# Output of a DFT surrogate for real and hypothetical materials (not simulated directly)

crystal & symmetry & method & result \\
\hline
MnC12N4H8I2Cl2 & #2 & ML-r2SCAN+rVV10 & ω_max 3230 cm⁻¹ \\
In3AlS4 & #156 & ML-r²SCAN & volumetric mass density 3.96 g/cm3 \\
CaZr2Ni4Ga2 & #12 & ML-r²SCAN & longitudinal sound velocity 5.15 km s⁻¹ \\
BeZn3Se4 & P-43m & ML-GW (G₀W₀@r2SCAN) & predicted direct band gap 3.37 eV \\